Approximate values: calculated results with some random noise added.

Approximate HSE | F on S's site next to a vacancy of S in 2H-MoS2 (P63/mmc) (remark: F_S–v_S(+1) has its parts in two layers) | binding energy (positive if they attract) (F_S(+1) + v_S(0) → F_S–v_S(+1)) | about 0.26 eV
In the case of the (V_In–Mg_In) defect complex in bixbyite indium sesquioxide (remark: Mg_In–v_In(+2) can rearrange into a lower defect; the host may rearrange around Mg_In–v_In(+2); the host may rearrange around Mg_In–v_In(+1)), the transition level below conduction band (+2/+1) from approximate HSE is about 2.12 eV.
Note on lead occupying the germanium site at the interface of GaAs grown on (001)-oriented germanium (sheet concentration of 1.55×10¹⁴ atoms/cm²): energy relative to the main interface site (in place of Ge, in the seventh atomic layer of Ge) with approximate r²SCAN is about 0.2 eV.
Method: approximate r²SCAN with hybrid band edges; property: hole barrier; structure: the amorphous Al0.9Sc0.1O1.5/Ge interface (remark: a learned potential made the glass; this method failed its lab check); value: 3.8 eV.
For reference, the approximate HSE migration barrier (in all three dimensions) for interstitial Ca (Ca_i) diffusion in cadmium telluride (CdTe) (q=+2) is about 0.95 eV.
The approximate HSE energy relative to the main interface site (in place of Ga, in the second atomic layer of GaAs) for Ge substituting for Al or Ga at the Al0.5Ga0.5As/GaAs(001) interface (sheet concentration of 1.56×10¹⁴ atoms/cm²) is about 0.05 eV.
Entry for the copper interstitial at the interface between In0.25Ga0.75As and the GaAs(001) substrate (sheet concentration of 1.56×10¹⁴ atoms/cm²): approximate r²SCAN segregation energy (from the interior of In0.25Ga0.75As) = 0.09 eV.
If approximate HSE is used for O in place of As at the interface of Al0.25Ga0.75As on GaAs(001) (1.56×10¹⁴ per cm²), the resulting segregation energy (from the interior of Al0.25Ga0.75As) is about 0.0 eV.
With approximate HSE, the transition level above valence band (0/-2) for the (Si_Sc–F_O) defect complex in cubic scandium(III) oxide is 4.81 eV.
For reference, the approximate r²SCAN+rVV10 with HSE06 band edges electron barrier from the lower sheet into the upper for the PdS2/HfS2 vdW heterojunction is 0.9 eV.
In the approximate r²SCAN+rVV10 with HSE06 band edges description of P6_3mc GaN (10-10) grown on P6_3/mmc K3Bi (0001), the conduction offset (film less substrate) is about 2.0 eV.
The approximate HSE functional places the binding energy (positive if they attract) (Fermi level at the host's own trapped hole's level) for the (La_Hf–In_Hf) defect complex in monoclinic hafnium dioxide (P2_1/c, no. 14) (remark: the host may rearrange around In_Hf–La_Hf(+2); the host may rearrange around In_Hf(+1); the host may rearrange around La_Hf(+2)) at 1.2 eV.
Entry for the (V_N–O_N) defect complex in gallium(III) nitride (GaN): approximate HSE transition level below conduction band (+1/0) = 0.7 eV.
System: wide sample 1 of the Si/amorphous Ti0.50Si0.50 interface with Se in place of Si at site 8 of layer 3 (surrounded by 1 Ti and 4 Si); functional: approximate r²SCAN (VASP, relaxed); segregation energy from the bulk: about -1.28 eV.
The approximate r²SCAN prediction for the segregation energy at the deepest site of P-doped Cu at 500 K is about -1.0 eV.
Approximate r²SCAN+rVV10 with HSE06 band edges predicts the valence offset (film less substrate) for P21/c NdPO4(011) on Immm CsS(011) (remark: 4f levels left out) to be about -3.91 eV.
The binding energy (positive if they attract) (O_F(+1) + Y_Ca(+1) → O_F–Y_Ca(+2)) that approximate r²SCAN assigns to O on F's site next to Y on Ca's site in CaF2 (Fm-3m) (remark: the host may rearrange around O_F–Y_Ca(+2); the host may rearrange around O_F(+1)) is 0.08 eV.
With the approximate r²SCAN+rVV10 with HSE06 band edges functional, the hole barrier from the lower sheet into the upper for the MoTe2/BiTeI vdW heterojunction (remark: unreliable, as it has next to no gap; this method failed a lab check: barrier for holes) works out to about -1.24 eV.
